Surrogate-model predictions

R-3m Bi(0001) on Pm-3m AuZn(100) by ML-r2SCAN+rVV10 -> work of separation 0.97 J m⁻²
VTc(111) with a Mo$_2$N(001) overlayer by ML-r2SCAN+rVV10 -> work of separation 4.28 J m⁻²
Cd(0001)/Al-terminated V$_2$AlC(0001) (211 MAX type) interface by ML-r2SCAN+rVV10 (remark: this method has passed no lab check, and failed one on pairs that react) -> work of separation 1.42 J m⁻²
K$_3$P(10-10) with a La$_4$Ti$_3$O$_{12}$(0001) overlayer by ML-r2SCAN+rVV10 -> work of separation 1.16 J m⁻²
Pb(111)/Ni$_2$Si(101) (Co2Si type) interface by ML-r2SCAN+rVV10 (remark: this method has passed no lab check, and failed one on pairs that react) -> work of separation 1.8 J m⁻²
RbNdS$_2$(10-11) with a Cu$_2$SiSe$_3$(010) overlayer by ML-r2SCAN+rVV10 -> work of separation 0.44 J m⁻²
ZnGeAs$_2$(100) with a ZrSe$_3$(001) overlayer by ML-r2SCAN+rVV10 -> work of separation 0.21 J m⁻²
Pm-3m YPd3(110) on I-42d AgAlSe2(101) by ML-r2SCAN+rVV10 (remark: this method failed a lab check: work of separation) -> work of separation 1.74 J m⁻²
Al$_3$Sc(111)/LiYF$_4$(112) (scheelite type) interface by ML-r2SCAN+rVV10 (remark: this method failed a lab check: a work of adhesion's change between two substrates) -> work of separation 0.49 J m⁻²
Pm-3n Nb3Ge(111) on Fm-3m Co(110) by ML-r2SCAN+rVV10 -> work of separation 4.44 J m⁻²
C2/m NbSb2(10-1) on P63mc MgTe(10-10) by ML-r2SCAN+rVV10 (remark: this method failed a lab check: work of separation) -> work of separation 0.52 J m⁻²
R-3m Ca2PI(10-14) on I4/mmm Ca4P2O(001) by ML-r2SCAN+rVV10 -> work of separation 1.16 J m⁻²
Mg$_2$Sn(110) with a MgAg(110) overlayer by ML-r2SCAN+rVV10 (remark: this method failed a lab check: work of separation) -> work of separation 1.61 J m⁻²
ZnSnF$_6$(01-12) with a Fe$_3$Si(110) overlayer by ML-r2SCAN+rVV10 (remark: this method failed a lab check: work of separation) -> work of separation 0.61 J m⁻²
ferroelectric orthorhombic ZrO$_2$(100) with a Nb$_5$Te$_4$(100) overlayer by ML-r2SCAN+rVV10 (remark: this method failed a lab check: work of separation) -> work of separation 0.67 J m⁻²
La$_2$Sn$_2$O$_7$(100) with a SrZnF$_4$(001) overlayer by ML-r2SCAN+rVV10 -> work of separation 0.92 J m⁻²
UO$_3$(100) with a RuS$_2$(100) overlayer by ML-r2SCAN+rVV10 -> work of separation 1.01 J m⁻²
tetragonal ZrO$_2$(001) with a RuSe$_2$(100) overlayer by ML-r2SCAN+rVV10 -> work of separation 0.33 J m⁻²
PbSb$_2$O$_6$(10-11) with a tetragonal HfO$_2$(100) overlayer by ML-r2SCAN+rVV10 -> work of separation 1.72 J m⁻²
NbC(100) with a PaN(100) overlayer by ML-r2SCAN+rVV10 -> work of separation 2.19 J m⁻²
Bi$_2$OS$_2$(001) with a ScTaO$_4$(010) overlayer by ML-r2SCAN+rVV10 -> work of separation 0.47 J m⁻²
LaMg$_3$(110) with a PrPt$_2$(110) overlayer by ML-r2SCAN+rVV10 -> work of separation 2.93 J m⁻²
YAg(110) with a TaB$_2$(10-12) overlayer by ML-r2SCAN+rVV10 -> work of separation 3.36 J m⁻²
NiAl(110)/TiSi$_2$(001) (C54 structure) interface by ML-r2SCAN+rVV10 (remark: this method has passed no lab check, and failed one on pairs that react) -> work of separation 3.17 J m⁻²